About these data: all values are estimated by a machine-learned model of the named method and are neither calculated nor measured. Some random noise has been added.

Next is a cluster of two In substituted next to a vacancy in diamond cubic Si, where ML-predicted DFT-HSE06 puts the cluster binding energy (isolated neutral vacancy and dopants minus the neutral cluster) at 3.9 eV.
Result for the dopant-decorated vacancy Be2In2V in diamond-cubic Ge, ML-predicted DFT-HSE06 level, total neutral-cluster binding energy: about 3.34 eV.
At the ML-predicted DFT-HSE06 level, the pair binding energy for neutral defects (positive if bound) for In on Ge's site next to N on Ge's site in zinc-blende SiGe (F-43m, an ordered alloy) is 1.30 eV.
ML-predicted DFT-HSE06 | substitutional Ca paired with Mo in an interstitial position in diamond-cubic Ge (Fd$\bar{3}$m, no. 227) | binding energy (positive if they attract) (between neutral defects) | 2.1 eV
For indium at a substitutional site complexed with tungsten at a substitutional site (In_Ge–W_Ge) in diamond-cubic Ge (Fd3̄m, cubic), the E_bind for neutral pair from neutral constituents (energy cost of separating the pair) expected from ML-predicted DFT-HSE06 is about 0.1 eV.
The table lists the ML-predicted DFT-HSE06 full dissociation energy (cost of separating the cluster into a vacancy and individual dopants, all neutral) for a vacancy whose nearest neighbours include one Zn and three In in Ge as about 4.1 eV.
Evaluating the binding energy Eb for neutral defects (isolated defects minus complex) for the Bi_Ge–S_Ge center in diamond-cubic Ge with ML-predicted DFT-HSE06 gives 1.04 eV.
If you need the binding energy (positive if they attract) (between neutral defects) for the hydrogen-magnesium pair (HSi–MgSi) in zincblende SiGe (F-43m, ordered alloy structure), ML-predicted DFT-HSE06 gives 1.0 eV.
Estimated binding energy E<sub>b</sub> (neutral pair from neutral constituents, energy released on pairing) for the complex formed by Pt on a lattice site and Ti at an interstitial site in α-germanium (ML-predicted DFT-HSE06): 1.9 eV.
Within the ML-predicted DFT-HSE06 approximation, the pair binding energy (isolated defects minus complex) for neutral defects for the Pt–Cr complex (Pt_i–Cr_i) in germanium (Ge) takes the value 0.6 eV.
